Estimated by a model fitted to DFT

- Ta2N(11-2-1) (P-31m) on HgIn(01-12) (R-3m): estimated r2SCAN+rVV10 work of separation W_sep 2.23 J m⁻²
- LaScO3(001) (orthorhombic perovskite structure) covered by Ca(001): estimated r2SCAN+rVV10 (remark: this method failed a lab check: a work of adhesion's change between two substrates) work of separation W_sep 1.22 J m⁻²
- PdCu3(100) (Pm-3m) on YPtSb(110) (F-43m): estimated r2SCAN+rVV10 (remark: this method failed a lab check: work of separation) work of separation W_sep 2.57 J m⁻²
- BaTiF6(01-12) (R-3m) on ZrO2(100) (Pca21): estimated r2SCAN+rVV10 work of separation W_sep 1.34 J m⁻²
- Lu(0001) (P63/mmc) on TbZn(110) (Pm-3m): estimated r2SCAN+rVV10 work of separation W_sep 2.41 J m⁻²
- Fe(110) (Im-3m) on CdP2(110) (Pna21): estimated r2SCAN+rVV10 (remark: this method failed a lab check: work of separation) work of separation W_sep 2.42 J m⁻²
- P-3m1 MgAl2C2(0001) on Cmcm BaPdS2(010): estimated r2SCAN+rVV10 work of separation W_sep 0.92 J m⁻²
- N-terminated MoN(11−20) (δ-MoN structure) covered by Fe(110): estimated r2SCAN+rVV10 (remark: this method has passed no lab check, and failed one on pairs that react) work of separation W_sep 2.64 J m⁻²
- Ar(100) (Fm-3m) on CdP2(010) (Pna21): estimated r2SCAN+rVV10 work of separation W_sep 0.17 J m⁻²
- VNi3(112) (I4/mmm) on YSi2(103) (I41/amd): estimated r2SCAN+rVV10 work of separation W_sep 3.38 J m⁻²
- N-terminated Ta2N(−12−11) (ε-Fe2N structure) covered by CuPd(110): estimated r2SCAN+rVV10 (remark: this method has passed no lab check, and failed one on pairs that react) work of separation W_sep 3.37 J m⁻²
- F-43m BeTe(110) on F-43m BAs(110): estimated r2SCAN+rVV10 work of separation W_sep 0.68 J m⁻²
- TaNi3(001) (Pmmn) on Hf3Ge2(111) (P4/mbm): estimated r2SCAN+rVV10 work of separation W_sep 4.09 J m⁻²
- Mg(10-10) (P63/mmc) on LaRu2(110) (Fd-3m): estimated r2SCAN+rVV10 work of separation W_sep 2.42 J m⁻²
- Co2Si(001) (Pnma) on CaGa4O7(20-1) (C2/c): estimated r2SCAN+rVV10 (remark: this method failed a lab check: work of separation) work of separation W_sep 1.6 J m⁻²
- I-42m NiSi3P4(102) on F-43m ScNiSb(110): estimated r2SCAN+rVV10 work of separation W_sep 1.71 J m⁻²